{"compound": "K4GdV11Zn8O36", "space_group": "P3", "method": "ML-DFT (r2SCAN)", "hole mass [m_e]": 20.0}
{"compound": "Bi3NbMoO8Cl4", "space_group": "P21/m", "method": "ML-r²SCAN+rVV10", "formation energy [eV/atom]": -1.87}
{"compound": "(114)-oriented Fe5Al2Ge surface", "space_group": "I4/mmm", "method": "an ML model of the study of adsorption in HSE06 (starting from r²SCAN's structures)", "adsorption energy of H by HSE06 [eV]": -0.84}
{"compound": "(110)-oriented CrOF4 surface", "space_group": "I4", "method": "ML-r²SCAN+rVV10", "ionization potential [eV]": 10.04}